{"compound": "Sr4(SiN2)N2", "space_group": "Pnma", "method": "ML-r2SCAN meta-GGA", "static εr": 18}
{"compound": "CaZnTi₂O₆", "space_group": "R3, rhombohedral", "method": "ML-r2SCAN meta-GGA", "static εr": 25}
{"compound": "ordered Bi₂Se₁.₅S₁.₅", "space_group": "Pmc2₁, orthorhombic", "method": "ML-r²SCAN and r²SCAN+rVV10", "static εr": 70}
{"compound": "Li₂Al₃Tl₆Bi₃O₂₂", "space_group": "P1̄, triclinic", "method": "ML-r2SCAN meta-GGA", "static εr": 22}
{"compound": "In3AlP4", "space_group": "P-43m", "method": "ML-r2SCAN meta-GGA", "static εr": 12}
{"compound": "C15H14F3N3O3", "space_group": "P-1", "method": "ML-r2SCAN meta-GGA", "static εr": 4.0}
{"compound": "BaCu₂S₂", "space_group": "I4₁/amd, tetragonal", "method": "ML-r²SCAN and r²SCAN+rVV10", "static εr": 11}
{"compound": "ScBi₂O₄I", "space_group": "P4/mmm, tetragonal", "method": "ML-r2SCAN meta-GGA", "static εr": 30}